{"compound": "Zn2Cu2SbMoF12", "space_group": "R3", "method": "ML-r2SCAN and r2SCAN+rVV10", "static dielectric constant ε0": 11.2}
{"compound": "SnGe2Se6", "space_group": "C2/c", "method": "ML-r2SCAN+rVV10", "E_f [eV per atom]": -0.29}
{"compound": "amorphous Ga2Si2O7 on GaN", "method": "ML-r2SCAN with hybrid band edges", "remark": "a learned potential made the glass; this method failed a lab check", "conduction band discontinuity ΔEc (positive if higher in Ga2Si2O7) [eV]": 2.03}
{"compound": "Ce2Rh5B4", "space_group": "C2/m", "method": "ML-r²SCAN", "ħω_p [eV]": 2.19}
{"compound": "LaOF (100)/CuInSe2 (101) junction", "method": "ML-r2SCAN+rVV10 with HSE06 band edges", "valence band discontinuity ΔEv (positive if higher in LaOF) [eV]": -2.12}
{"compound": "corundum-type Mg4Nb2O9", "system": "Al_Mg", "method": "ML-r2SCAN with HSE06 band edges", "remark": "further charges may be stable", "ε(+1/0) − Ev [eV]": 4.38}
{"compound": "Re/amorphous HfSiO4, interfacial oxygen 4.5 nm⁻²", "method": "ML-r²SCAN", "remark": "a learned potential made the glass; this method failed a lab check", "gate electrode EWF [eV]": 4.85}
{"compound": "Y6Si2O13", "space_group": "P21/m", "method": "ML-r2SCANh", "remark": "without LO-TO splitting", "highest Γ-point phonon frequency [1/cm]": 1009}